formula	method	remark	work of interfacial separation [J/m^2]
orthorhombic Ag₂SO₄(011)/rock-salt NaI(100) stack, coincidence cell 2	ML-r²SCAN+rVV10	this method failed a lab check	0.6
trigonal Ta₂C(0001)/cubic BaTe(100) stack	ML-r²SCAN+rVV10	this method failed a lab check	1.4
P6/mmm VB2(10-12) on Pm-3m ZrIr3(100)	ML-r²SCAN+rVV10	this method failed a lab check	5.3
hexagonal Re(0001)/CsCl-type YbPd(111) stack	ML-r²SCAN+rVV10	this method failed a lab check	3.3
hexagonal TaS₂(0001)/orthorhombic NiSi(001) stack, coincidence cell 4	ML-r²SCAN+rVV10	this method failed a lab check	1.3
orthorhombic Mo₂C(101)/orthorhombic Ca₂Si(001) stack	ML-r²SCAN+rVV10	this method failed a lab check	2.5
rhombohedral InBO₃(101̄4)/rhombohedral AgScO₂(011̄2) stack	ML-r²SCAN+rVV10	this method failed a lab check	1.1
fcc Pd(100)/rhombohedral KHoS₂(101̄1) stack	ML-r²SCAN+rVV10	this method failed a lab check	1.4
P6422 TaSi2(0001) on Fm-3m CaF2(111)	ML-r²SCAN+rVV10	this method failed a lab check	0.7
cubic SrN₂O₆(110)/rhombohedral BaGeF₆(101̄0) stack	ML-r²SCAN+rVV10	this method failed a lab check	0.4
half-Heusler LiZnP(110)/cubic MgS(100) stack, coincidence cell 2	ML-r²SCAN+rVV10	this method failed a lab check	0.5
cubic RbCaF₃(100)/orthorhombic LaYO₃(110) stack	ML-r²SCAN+rVV10	this method failed a lab check	1.3